Values estimated by a neural network for possibly hypothetical materials (not first-principles results).

[ML-r2SCAN] Na2CdTiO4 (space group I-42m, tetragonal): bulk modulus = 67 GPa
[ML-r²SCAN+rVV10] Na5(CN2)2 (space group C2/m, monoclinic): bulk modulus = 40.1 GPa
[ML-PBEsol] MnCoP8 (space group C2/c, monoclinic): bulk modulus = 151 GPa
[ML-r2SCAN] Er3Sb2Ba (space group Immm, orthorhombic): bulk modulus = 51.0 GPa
[ML-r²SCAN+rVV10] Zn4Ga2AsPTe4 (space group Pmm2): bulk modulus = 59 GPa
[ML-r²SCAN+rVV10] Ca2Ga8Co2Pt2C (space group P63mc): bulk modulus = 115 GPa
[ML-r2SCAN] K2Nd2IrO7 (space group R-3c, rhombohedral): bulk modulus = 85 GPa
[ML-LDA] LiMgInF6 (space group P4_2nm, tetragonal): bulk modulus = 79 GPa
[ML-r2SCAN] WPtIn (space group I4mm, tetragonal): bulk modulus = 190 GPa
[ML-r2SCAN] W3MoAl8 (space group C222, orthorhombic): bulk modulus = 179 GPa
[ML-r2SCAN] Ta7Nb5 (space group Immm, orthorhombic): bulk modulus = 190 GPa
[ML-r2SCAN] Nd3CuGe7Rh6Au (space group I4/mmm, tetragonal): bulk modulus = 139 GPa